Values estimated by a neural network:

compound & symmetry & functional & estimated band gap [eV] \\
\hline
NaIn2AsTe2 & P-4m2 & ML-r²SCAN+rVV10 & 0.66 \\
zirconium titanium oxide (Zr2TiO6) & P321 & ML-DFT (r2SCAN) & 3.64 \\
strontium copper silicide (SrCu4Si6) & I-42m & ML-DFT (r2SCAN) & 0.00 \\
VLa35As18P18 & Pm & ML-r²SCANh & 0.69 \\
K5TeO6 & C2/m & ML-DFT (r2SCAN) & 0.00 \\
indium neptunium iodide (In2NpI4) & P-1 & ML-r²SCAN+rVV10 & 0.92 \\
uranium indium zirconium oxide (UInZr11O23) & P1 & ML-DFT (r2SCAN) & 0.62 \\
La2Rh4GaSc3 & P-4m2 & ML-DFT (r2SCAN) & 0.00 \\
Zr2Mn6V6Ge5C2 & C2/m & ML-DFT (r2SCAN) & 0.00 \\
La2MgGaPt3Rh & R3 & ML-DFT (r2SCAN) & 0.00 \\
intermetallic InTaNi & Fddd & ML-DFT (r2SCAN) & 0.00 \\
FeCo4Ni7 & P-1 & ML-DFT (r2SCAN) & 0.00 \\
Mn11Pd21 & P4/mmm & ML-DFT (r2SCAN) & 0.00 \\
scandium niobium selenide (Sc4NbSe8) & R-3m & ML-DFT (r2SCAN) & 0.00 \\
NiCu24Ti3Mo4Se32 & I-42m & ML-DFT (r2SCAN) & 0.00 \\
strontium manganese niobium nitride (SrMnNb2N4) & Cmcm & ML-DFT (r2SCAN) & 0.00 \\